Machine-learning estimates, not calculations

At the surrogate DFT-HSE06 level, a pair made of an interstitial nickel atom and a substitutional boron impurity (Niᵢ–B(C)) in cubic diamond (C) shows a binding energy (positive if they attract) (B_C(-1) + Ni_i(+1) + h⁺ → B_C–Ni_i(+1)) of 1.82 eV.

At the ML-predicted DFT-HSE06 level, a pair made of a silicon atom occupying a gallium lattice site and a molybdenum atom occupying a gallium lattice site (SiGa–MoGa) in beta-Ga₂O₃ shows a binding energy (positive if they attract) (Fermi level at mid-gap) of -0.33 eV.

According to estimated DFT-HSE06, a pair made of an interstitial lithium atom and an interstitial beryllium atom (Liᵢ–Beᵢ) in hexagonal GaN has a binding energy (positive if they attract) (Be_i(+2) + Li_i(+1) → Be_i–Li_i(+3)) of -0.76 eV.

At the estimated DFT-HSE06 level, a pair made of an interstitial nitrogen atom and an interstitial copper atom (Nᵢ–Cuᵢ) in low quartz (SiO₂) shows a binding energy (positive if they attract) (between neutral defects) of 4.63 eV.

According to ML-DFT-HSE06, a pair made of silicon on the hafnium site and a fluorine atom occupying an oxygen lattice site (SiHf–FO) in Hf1 O4 Si1 (space group No. 141) has a binding energy (positive if they attract) (between neutral defects) of 2.23 eV.

At the ML-estimated DFT-HSE06 level, O on N's site next to interstitial vanadium (V, which isn't a vacancy) in h-BN (space group P63/mmc) shows a binding energy (positive if they attract) (O_N(+1) + vanadium_i(+1) → O_N–vanadium_i(+2)) of -1.27 eV.

At the ML-DFT-HSE06 level, Al on Hf's site next to Br on O's site in HfO2 (space group Pca21) shows a binding energy (positive if they attract) (Al_Hf(-1) + Br_O(+1) → Al_Hf–Br_O(0)) of 1.39 eV.

At the estimated DFT-HSE06 level, a pair made of an interstitial chromium atom and a fluorine atom occupying a phosphorus lattice site (Crᵢ–F(P)) in 3C-GaP shows a binding energy (positive if they attract) (between neutral defects) of 1.33 eV.